Task: estimate the ML-r2SCAN+rVV10 result for amorphous Ga50Pb50 oxide (remark: a learned potential made the glass).
Answer: formation energy -1.7 eV/atom

Q: What does ML-r2SCAN+rVV10 give for glassy SnO2-HfO2-Ga2O3-WO3 (molar ratio 63.1:18.2:7:11.8) (remark: a learned potential made the glass)?
A: The formation energy is -2.2 eV/atom.